Machine-learning estimates, not calculations

{"formula": "Fm-3m Ag(100) on Pm-3n Mo3Si(110)", "xc": "ML-estimated r2SCAN+rVV10", "work of separation [J/m²]": 2.65}